Machine-learning estimates, not calculations

{"formula": "Al₂O₃", "sg": "#12", "case": "diffusion of Al-site Mn via Al vacancies, θ-phase, q=+1", "xc": "surrogate HSE06", "migration barrier [eV]": 3.12}